Estimates for ideal, clean interfaces

barium (110)–Ta-ended ε-TaN-type tantalum nitride (0001) interface; ML-r2SCAN+rVV10 (remark: this method has passed no lab check, and failed one on pairs that react); work of separation: 2.6 J/m²
trigonal Ti₆O (101̄0) grown on orthorhombic disilicon dinitride oxide (110); ML-r2SCAN+rVV10 (remark: this method failed a lab check: work of separation); work of separation: 3.7 J/m²
hexagonal tantalum diboride (101̄2) grown on hexagonal thallium (101̄0); ML-r2SCAN+rVV10; work of separation: 2 J/m²
orthorhombic silver sulfate (011) grown on orthorhombic antimony selenide (100); ML-r2SCAN+rVV10; work of separation: 0.5 J/m²
cubic aluminum (100) grown on cubic cesium bromide (100); ML-r2SCAN+rVV10 (remark: this method failed a lab check: work of separation); work of separation: 0.2 J/m²
Fm-3m Ca(111) on P63/mmc WSe2(0001); ML-r2SCAN+rVV10 (remark: this method failed a lab check: work of separation); work of separation: 1 J/m²
tetragonal tantalum arsenide (103) grown on orthorhombic Pd₇Se₄ (010); ML-r2SCAN+rVV10; work of separation: 2.1 J/m²
Cmc21 Si2N2O(100) on I-42d CaGeN2(110); ML-r2SCAN+rVV10; work of separation: 2 J/m²